Ru2FeAl (space group Fm-3m, no. 225) by ML-PBEsol + SOC => phonon-limited resistivity at 300 K 30 μΩ cm
Sc5Ni2Ga3 (space group Cmcm, no. 63) by ML-r2SCAN meta-GGA => phonon-limited resistivity at 300 K 110 μΩ cm
Y4IrAg3 (space group P4/mmm) by ML-r2SCAN meta-GGA => phonon-limited resistivity at 300 K 23 μΩ cm
CuAu4Zn3 (space group I4/mmm, no. 139) by ML-PBEsol + SOC => phonon-limited resistivity at 300 K 8 μΩ cm
Pt11CuGe24 (space group P2/m, no. 10) by ML-DFT (PBEsol) => phonon-limited resistivity at 300 K 43 μΩ cm
CeThBe4V3Si6 (space group P4/mmm, no. 123) by ML-r2SCAN meta-GGA => phonon-limited resistivity at 300 K 40 μΩ cm
In2P (space group P4/mmm, no. 123) by ML-DFT (PBEsol) => phonon-limited resistivity at 300 K 19 μΩ cm
BaAu2Ti2 (space group P4/nmm, no. 129) by ML-r2SCAN meta-GGA => phonon-limited resistivity at 300 K 90 μΩ cm
Tm3Pt (space group Pnma, no. 62) by ML-r2SCAN meta-GGA => phonon-limited resistivity at 300 K 153 μΩ cm
BaIr2Ga2 (space group I4/mmm) by ML-r2SCAN meta-GGA => phonon-limited resistivity at 300 K 31 μΩ cm
Ta4NiSr (space group P4/mcc) by ML-r2SCAN meta-GGA => phonon-limited resistivity at 300 K 80 μΩ cm
Ti4SnO2 (space group Cmcm, no. 63) by ML-r2SCAN meta-GGA => phonon-limited resistivity at 300 K 78 μΩ cm
BaAu8As4 (space group I4/m, no. 87) by ML-DFT (PBEsol) => phonon-limited resistivity at 300 K 69 μΩ cm
Sr4AgSn (space group C2/c, no. 15) by ML-r2SCAN meta-GGA => phonon-limited resistivity at 300 K 79 μΩ cm
V3Zr2 (space group P4/mbm, no. 127) by ML-PBEsol + SOC => phonon-limited resistivity at 300 K 152 μΩ cm
Pd6Cu2In (space group C2/m, no. 12) by ML-r2SCAN meta-GGA => phonon-limited resistivity at 300 K 7 μΩ cm
ThRhIn (space group P-62m) by ML-r2SCAN meta-GGA => phonon-limited resistivity at 300 K 52 μΩ cm
CuHg2Se3 (space group Imm2) by ML-PBEsol + SOC => phonon-limited resistivity at 300 K 73 μΩ cm
TaAl3Sn2 (space group R3m) by ML-r2SCAN meta-GGA => phonon-limited resistivity at 300 K 32 μΩ cm
NiHg (space group Cmcm, no. 63) by ML-r2SCAN meta-GGA => phonon-limited resistivity at 300 K 12 μΩ cm
Zr2ScTi9N12 (space group P321, no. 150) by ML-r2SCAN meta-GGA => phonon-limited resistivity at 300 K 29 μΩ cm
Pt50SnBi (space group R-3) by ML-DFT (PBEsol) => phonon-limited resistivity at 300 K 38 μΩ cm
YNiRh2Si2 (space group Imma) by ML-r2SCAN meta-GGA => phonon-limited resistivity at 300 K 24 μΩ cm
SrZn5 (space group Cmcm) by ML-r2SCAN meta-GGA => phonon-limited resistivity at 300 K 22 μΩ cm